Surrogate-model predictions

α-quartz silicon dioxide in P3$_2$21, C hopping between interstitial positions, q = +2
functional: ML-estimated HSE06
migration barrier: 1.71 eV

zincblende gallium(III) arsenide in F$\bar{4}$3m, pair made of a substitutional Se impurity at the As site and a substitutional F impurity at the As site
functional: ML-estimated HSE06
binding energy (positive if they attract) (between neutral defects): 0.48 eV

monoclinic hafnia in P2$_1$/c, vacancy-assisted diffusion of substitutional I on O sites, q = +1
functional: ML-estimated r2SCAN
migration barrier: 3.2 eV

wurtzite zinc(II) oxide in P6$_3$mc, Sn hopping between interstitial positions, q = 0
functional: ML-r2SCAN
migration barrier: 0.89 eV

4H-SiC in P63mc, Pd on Si's site next to interstitial Na
functional: estimated HSE06
binding energy (positive if they attract) (Pd_Si(-2) + Na_i(+1) → Pd_Si–Na_i(-1)): 1.37 eV

molybdenite (molybdenum disulphide) in P6$_3$/mmc, pair made of N at an interstitial site and a substitutional W impurity at the Mo site
functional: surrogate HSE06
binding energy (positive if they attract) (W_Mo(0) + N_i(0) → W_Mo–N_i(0)): 0.11 eV

wurtzite gallium(III) nitride, pair made of interstitial N and a substitutional C impurity at the N site
functional: surrogate HSE06
binding energy (positive if they attract) (C_N(-1) + N_i(+1) → C_N–N_i(0)): 1.38 eV

zincblende indium(III) phosphide in F$\bar{4}$3m, pair made of a substitutional Hf impurity at the In site and a substitutional As impurity at the In site
functional: surrogate HSE06
binding energy (positive if they attract) (As_In(0) + Hf_In(+1) → As_In–Hf_In(+1)): 0.23 eV

beta-Ga2O3 in C2/m, As on Ga's site next to Si on Ga's site
functional: ML-HSE06
binding energy (positive if they attract) (Fermi level at mid-gap): -0.57 eV

hexagonal lanthana in P$\bar{3}$m1, pair made of a substitutional N impurity at the O site and a substitutional Mg impurity at the La site
functional: ML-estimated HSE06
remark: shallow levels aren't counted
transition level above valence band (+6/+4): 0.77 eV

ordered Hf$_{0.5}$Zr$_{0.5}$O$_2$ in Pc, pair made of a substitutional Al impurity at the Hf site and a substitutional Ag impurity at the Hf site, ordered alloy phase
functional: estimated HSE06
binding energy (positive if they attract) (Ag_Hf(0) + Al_Hf(0) → Ag_Hf–Al_Hf(0)): 1.34 eV

2H-aluminum nitride, pair made of a substitutional Zn impurity at the Al site and a substitutional Ag impurity at the Al site
functional: ML-HSE06
remark: shallow levels aren't counted
transition level above valence band (+1/0): 0.31 eV

InGaZnO4 in P2/m, Li on Zn's site next to Ti on Ga's site, an ordered alloy
functional: ML-estimated HSE06
remark: shallow levels aren't counted
transition level above valence band (+1/0): 0.2 eV

diamond cubic silicon, pair made of vanadium at an interstitial site and substitutional Ga
functional: ML-HSE06
binding energy (positive if they attract) (Ga_Si(-1) + vanadium_i(+2) → Ga_Si–vanadium_i(+1)): 1.1 eV

zincblende zinc(II) selenide, pair made of a substitutional Sc impurity at the Zn site and a substitutional Li impurity at the Zn site
functional: ML-HSE06
binding energy (positive if they attract) (Li_Zn(-1) + Sc_Zn(+1) → Li_Zn–Sc_Zn(0)): 0.42 eV

α-quartz germania in P3$_1$21, pair made of vanadium at an interstitial site and a substitutional B impurity at the Ge site
functional: estimated HSE06
binding energy (positive if they attract) (between neutral defects): 4.92 eV